TlDyTe$_2$ (No. 166) by ML-r2SCAN and r2SCAN+rVV10 => ionic permittivity 11
Sc8In7SbTe24 (Pmmn) by ML-r²SCAN => ionic permittivity 7
K$_2$O$_2$ (No. 62) by ML-r²SCAN => ionic permittivity 3.7
NbSeBr2 (C2) by ML-r2SCAN and r2SCAN+rVV10 => ionic permittivity 2.5
Co$_2$Fe$_2$O$_5$(SeO$_3$)$_2$ (No. 11) by ML-r2SCAN+U and HSE06 => ionic permittivity 6
LaMg3Bi3 (R-3) by ML-r²SCAN => ionic permittivity 8
Cu$_2$ZrSn$_2$S$_5$ (No. 12) by ML-r2SCAN and r2SCAN+rVV10 => ionic permittivity 54
SbYMoO$_6$ (No. 102) by ML-r2SCAN+U and HSE06 => ionic permittivity 13
Ba$_3$UO$_6$ (No. 14) by ML-r²SCAN => ionic permittivity 15
BeInGaSe$_2$S$_2$ (No. 2) by ML-r²SCAN => ionic permittivity 3.4
V2Ge4O11 (P-1) by ML-r2SCAN+U and HSE06 => ionic permittivity 6
AgCrZrSe$_4$ (No. 59) by ML-r2SCAN and PBEsol+U => ionic permittivity 13